Approximate values from a learned model for possibly hypothetical materials (not simulated directly)

ML-DFT-r2SCAN gives a dilute solid solution of iron in platinum (Pt) in Fm-3m a ΔH_sol (elemental solute reference) of -1.36 eV.
ML-DFT-r2SCAN gives a dilute Zn solute in Zr in P63/mmc a ΔH_sol (elemental solute reference) of -0.14 eV.
ML-DFT-r2SCAN gives a dilute solid solution of lanthanum in bcc niobium metal a ΔH_sol (elemental solute reference) of 2.02 eV.
ML-DFT-r2SCAN predicts that a dilute solid solution of phosphorus in body-centered tetragonal indium has a ΔH_sol (elemental solute reference) of 0.86 eV.